Calculated results with some random noise added

| Compound | Space group | Case | Method | Remark | Result |
|---|---|---|---|---|---|
| hexagonal La2O3 | P-3m1 | Si occupying one La site with an empty O lattice site as its nearest neighbour | approximate HSE06 | - | energy of the +2/+1 transition below the conduction band bottom 1.47 eV |
| wurtzite ZnO | P63mc | S_O substitution beside lithium on the zinc site | approximate HSE06 | Li_Zn–S_O(+5) can rearrange into a lower defect; Li_Zn–S_O(+5) may not be converged; Li_Zn–S_O(+3) has rearranged away from the named sites; Li_Zn–S_O(+3) may not be converged | distance of the +5/+3 level below the conduction band 2.26 eV |